Surrogate-model predictions for known or invented materials.

The (010) surface of monoclinic In2SiO5 in P21/c (from the bulk band edges) was studied in ML-r2SCAN, where its ionization energy equals 7.92 eV.

the a-SiO2/a-HfO2 interface with Ga–Y oxide interlayer (cation ratio 75:25) was studied in ML-r2SCAN (remark: a learned potential made the glass; this method failed a lab check; the HfO2 is largely crystalline), where its threshold shift equals -0.034 V.

hexagonal Ca5Ir19In12 in P-62m was studied in ML-r2SCAN, where its plasma frequency equals 2.37 eV.

Within an ML model of a learned potential, glassy Si0.87Ta0.13Ox is found to have a density of 2.84 g/cm³.

RaGaAtO6 in P312 was studied in ML-r2SCAN, where its hole mass equals 5.4 m_e.

Within ML-r²SCAN with HSE06 band edges, a bromine-on-oxygen substitution (Br_O) in rhombohedral dysprosium oxyfluoride in R-3m (remark: further charges may be stable; 4f levels left out) is found to have a transition level above valence band (+1/0) of 5.53 eV.

Nb6AlSn in Pm-3 was studied in ML-r2SCAN, where its plasma frequency equals 3.81 eV.

monoclinic CsS2AtO8 in C2/m was studied in ML-r2SCAN (remark: without LO-TO splitting), where its highest zone-center phonon frequency equals 1317 cm-1.

monoclinic ZrNb2VSi4As4 in P2 was studied in ML-r2SCAN, where its mean linear thermal expansion at 300 K equals 8.6 ppm/K.

Within ML-r²SCAN+rVV10, the (10-17) surface of rhombohedral Th5CdGe4 in R3m is found to have a work function of 3.52 eV.

Within ML-HSE06, trigonal Ti10Be2Cu3Rh15 in P3 is found to have an estimated band gap of 0.00 eV.

glassy La0.43Zr0.26Hf0.18Mg0.13Ox was studied in ML-r²SCAN with HSE06's shift (remark: a learned potential made the glass; this method failed a lab check), where its estimated Tauc gap equals 5.31 eV.

Ir(111) on MgSiN2(010) (β-NaFeO2 structure) was studied in ML-r²SCAN+rVV10 with HSE06 band edges, where its electron barrier equals 3.25 eV.

Within ML-evGW0, monoclinic FeTi8Sn15O32 in Cm is found to have an estimated band gap of 1.57 eV.

Within ML-r2SCAN, tetragonal ScIr2Ga2 in P4/mbm is found to have a shear modulus of 68 GPa.

glassy Sb0.56As0.37Si0.07 was studied in ML-r²SCAN+D3 (remark: a learned potential made the glass), where its formation energy equals 0.01 eV/atom.